Surrogate-model predictions

formula; theory; work of separation [J m-2]
monoclinic NbAs2(001)/hexagonal WB2(0001) junction; estimated r²SCAN+rVV10; 4.2